Estimates for ideal, clean interfaces

SrNb₄O₆(001) covered by Sr₂Nb₅O₉(001) / surrogate r2SCAN+rVV10 / W_sep: 2.6 J/m^2
P63/mmc Ru(10-10) on P42/mnm MgH2(100) / surrogate r2SCAN+rVV10 (remark: this method failed a lab check: work of separation) / W_sep: 2.5 J/m^2
Li₃NbO₄(110) covered by NbRuSb(110) / surrogate r2SCAN+rVV10 / W_sep: 0.9 J/m^2
Ca₄Sb₂O(001) covered by MnF₂(100) / surrogate r2SCAN+rVV10 / W_sep: 0.9 J/m^2